In0.4375Al0.5Ga0.0625As–Zn0.875Mg0.125Se0.625Te0.375 heterointerface (substrate: InAs(001)) by ML-HSE06 with spin–orbit coupling (remark: this method failed a lab check) -> valence band offset Ev(In0.4375Al0.5Ga0.0625As) − Ev(Zn0.875Mg0.125Se0.625Te0.375) 0.27 eV
magnesium metavanadate in C2/m, No. 12, Si-on-vanadium substitution (Si_V) by an ML model of the study of a defect (r²SCAN, against HSE06's band edges) (remark: further charges may be stable) -> defect formation energy at mid-gap under the most favorable growth conditions 2.17 eV
OsNiSi4 in C2/m, No. 12 by ML-r²SCAN+rVV10 -> formation enthalpy -0.31 eV atom⁻¹
Cu(001) in contact with SrF2(110) by ML-r²SCAN+rVV10 (remark: this method failed a lab check) -> separation work 0.49 J/m²
cubic GaAs(100) with a hexagonal SrP(10-10) overlayer by ML-r²SCAN+rVV10 (remark: this method failed a lab check) -> ideal work of separation (W_sep) 1.40 J/m²
Nb3Ti5Co3KO21 in Cmc21, No. 36 by ML-r2SCAN meta-GGA -> formation enthalpy -2.78 eV atom⁻¹
FePt15Mg4 in P4/mmm, No. 123 by ML-r2SCAN meta-GGA -> Drude plasma energy ħΩ_p 4.67 eV
amorphous Al51Si17Hf16Ni16 oxide by ML-r²SCAN+rVV10 (remark: a learned potential made the glass) -> Young's modulus (Y) 129 GPa
BaAg6O8 in P1, No. 1 by ML-r2SCAN meta-GGA -> incompressibility 70 GPa
a-SiO2 with a Ta3La overlayer by ML-r2SCAN meta-GGA (remark: a learned potential made the glass; this method failed a lab check) -> effective work function 3.20 eV
OsTi2BiK2O9 in P-3m1, No. 164 by ML-r²SCAN+U -> formation enthalpy -2.24 eV atom⁻¹
amorphous (La2O3)0.344(SiO2)0.473(Ta2O5)0.183 by ML-r2SCAN meta-GGA (remark: a learned potential made the glass) -> E_form -3.34 eV atom⁻¹